Estimated by a model fitted to DFT

[estimated r²SCAN+rVV10] orthorhombic potassium cuprate(III) (010) covered by PbFCl-type barium hydride chloride (001): work of separation = 0.17 J/m²
[estimated r²SCAN+rVV10] cobalt aluminide (110) on a polar orthorhombic hafnia-type hafnium oxide (100) substrate (remark: this method failed a lab check: a work of adhesion's change between two substrates): work of separation = 1.48 J/m²
[estimated r²SCAN+rVV10] hexagonal Ta2GaC(0001) covered by hexagonal ZrNi3(10-11): work of separation = 5.51 J/m²
[estimated r²SCAN+rVV10] cubic Mo3Ga(111) covered by Heusler Co2MnSn(111): work of separation = 5.28 J/m²
[estimated r²SCAN+rVV10] P21/m TaS3(10-2) on Fm-3m Co2MnSi(111): work of separation = 2.25 J/m²
[estimated r²SCAN+rVV10] hafnium(0001) on a Mo-terminated trimolybdenum silicide (001) substrate (remark: this method has passed no lab check, and failed one on pairs that react): work of separation = 4.2 J/m²
[estimated r²SCAN+rVV10] I4/mmm Sr4P2O(001) on C2/m MgV2O6(001): work of separation = 1.33 J/m²
[estimated r²SCAN+rVV10] hexagonal Y5Ge3(0001) covered by hexagonal Zr5Al3C(0001): work of separation = 3.56 J/m²
[estimated r²SCAN+rVV10] tetragonal yttrium disilicide (001) covered by rutile iridium oxide (110): work of separation = 3.41 J/m²
[estimated r²SCAN+rVV10] Pnma PtGe(001) on Pm-3m K3OI(100) (remark: this method failed a lab check: work of separation): work of separation = 1.63 J/m²
[estimated r²SCAN+rVV10] Fm-3m HoS(100) on P2/c InTaO4(110) (remark: this method failed a lab check: work of separation): work of separation = 1.75 J/m²
[estimated r²SCAN+rVV10] orthorhombic tin sesquisulfide (001) covered by C40 niobium digermanide (0001) (remark: this method failed a lab check: work of separation): work of separation = 1.2 J/m²
[estimated r²SCAN+rVV10] hexagonal rhenium(0001) covered by cubic TiW(100) [bcc (100)]: work of separation = 4.87 J/m²
[estimated r²SCAN+rVV10] R-3m RbSmO2(10-14) on R3c BiFeO3(11-20): work of separation = 1.33 J/m²
[estimated r²SCAN+rVV10] rhombohedral bismuth(0001) covered by hexagonal tantalum diboride (0001): work of separation = 1.55 J/m²
[estimated r²SCAN+rVV10] I41/amd Sn(100) on Fm-3m HgPo(110): work of separation = 0.96 J/m²
[estimated r²SCAN+rVV10] CuZn(110) on Ta2O5(110) (B-type pentoxide structure) (remark: this method failed a lab check: a work of adhesion's change between two substrates): work of separation = 0.93 J/m²
[estimated r²SCAN+rVV10] zinc-blende zinc telluride (110) covered by cubic magnesium stannide (110): work of separation = 0.5 J/m²
[estimated r²SCAN+rVV10] hexagonal aluminum nitride (0001)B covered by rhombohedral Ti8C5(0001) (remark: this method failed a lab check: work of separation): work of separation = 5.95 J/m²
[estimated r²SCAN+rVV10] orthorhombic Sr2Sn(001) covered by rhombohedral LaCuO3(01-12) (remark: this method failed a lab check: work of separation): work of separation = 3.8 J/m²
[estimated r²SCAN+rVV10] Pnma YScO3(110) on P3121 GeO2(10-10): work of separation = 2.32 J/m²
[estimated r²SCAN+rVV10] monoclinic HZO(102) [ferroelectric hafnia (210)] covered by tetragonal copper aluminum disulfide (101): work of separation = 1.59 J/m²
[estimated r²SCAN+rVV10] monoclinic tantalum oxynitride (11-1) covered by fcc silver(100) (remark: this method failed a lab check: work of separation): work of separation = 1.03 J/m²
[estimated r²SCAN+rVV10] trigonal tantalum hemicarbide (10-10) covered by cubic scandium trialuminide (110): work of separation = 3.9 J/m²